Surrogate-model predictions for known or invented materials (not first-principles results):

Compound  Symmetry  Method  Interband part of Im ε(ω) at a photon energy of 1 eV
AlPdPt2  P4/mmm  ML-r2SCAN meta-GGA  26.6
Sr2FeMgN  P4/mmm  ML-r2SCAN meta-GGA  18.5
Y5AgPd4  P4/mmm  ML-r2SCAN meta-GGA  10.9
MoRhIn2  Ama2  ML-r2SCAN meta-GGA  30.8
Co3B4  Immm  ML-r2SCAN meta-GGA  29.7
ScNiTiFe  Pmmm  ML-r2SCAN meta-GGA  25.2
YPtBi  P-6m2  ML-r2SCAN+rVV10  16.2
Sc4RuInGe2  R-3m  ML-r2SCAN meta-GGA  31.2
SnBi3  Pmm2  ML-r2SCAN+rVV10  72
Ca3ZrSi3  Cmcm  ML-r2SCAN meta-GGA  15.6
Sc2ZnGaC  P4/mmm  ML-r2SCAN meta-GGA  18.4
Y25As2P3Se25  P-1  ML-r2SCAN+rVV10  6.1